Values estimated by a neural network for real and hypothetical materials

## Sc(0001)/Ti-ended PbTiO3(100) interface
ML-r2SCAN+rVV10 results
remark: this method failed a lab check
adhesion energy W_ad (capped at twice the metal's surface energy): 2.96 J/m²